# Learned estimates of DFT results for known or invented materials (not simulated directly)

crystal, symmetry, system, theory, remark, result
amorphous Si53Ca35Al12 oxynitride with 32% N, -, -, ML-r²SCAN with HSE06's shift, a learned potential made the glass; this method failed a lab check, predicted optical gap E_opt from Tauc extrapolation 5.2 eV
PdSiS3, "C2/m, no. 12", "Al on the Si site, defect formation energy minimized over growth conditions", ML-r²SCAN+rVV10 with HSE06 band edges, further charges may be stable, defect formation enthalpy with the Fermi energy at midgap 0.6 eV